Machine-learning estimates, not calculations

baddeleyite-type HfO2, defect pair of an indium dopant on a hafnium site and a phosphorus dopant on a hafnium site
functional: ML-estimated HSE06 hybrid DFT
remark: shallow levels aren't counted
ε(0/2-) − E_v: 4.27 eV

wurtzite ZnO [P63mc], Nb on Zn's site next to Si on Zn's site
functional: ML-estimated HSE06 hybrid DFT
remark: shallow levels aren't counted
ε(5+/4+) − E_v: 0.95 eV

wurtzite AlN [P63mc], interstitial N next to interstitial Ni
functional: ML-estimated HSE06 hybrid DFT
remark: shallow levels aren't counted
ε(+/0) − E_v: 2.46 eV

β-Si3N4 [P63/m], Be on Si's site next to interstitial Fe
functional: ML-predicted HSE06 hybrid DFT
remark: shallow levels aren't counted
ε(+/0) − E_v: 0.94 eV

4H-SiC, defect pair of an aluminum dopant on a silicon site and an aluminum dopant on a silicon site
functional: surrogate HSE06 hybrid DFT
remark: shallow levels aren't counted
ε(0/-) − E_v: 0.25 eV

hexagonal La2O3 [P-3m1, no. 164], defect pair of a strontium dopant on a lanthanum site and a carbon interstitial
functional: ML-estimated HSE06 hybrid DFT
remark: shallow levels aren't counted
ε(3+/+) − E_v: 3.06 eV

monoclinic ZrO2 [P21/c, no. 14], defect pair of a carbon interstitial and a fluorine interstitial
functional: ML-predicted HSE06 hybrid DFT
remark: shallow levels aren't counted
ε(+/0) − E_v: 3.03 eV

cubic Y2O3 [Ia-3, no. 206], defect pair of an indium dopant on an yttrium site and an indium dopant on an yttrium site
functional: ML-HSE06 hybrid DFT
remark: shallow levels aren't counted
ε(0/2-) − E_v: 5.21 eV